Predictions of a model fitted to DFT for materials that may not exist.

ML-r2SCAN+U predicts that GaFeNiZnS5 [#2] has an energy of formation of -0.65 eV/atom.
ML-r²SCAN gives Sr3AlAsO7 [I4mm] an energy of formation of -2.71 eV/atom.